{"formula": "amorphous Ge–Se (11 at.% Ge and 89 at.% Se)", "xc": "ML-hybrid DFT (HSE06)", "remark": "a learned potential made the glass", "estimated band gap excluding tail states [eV]": 2.30}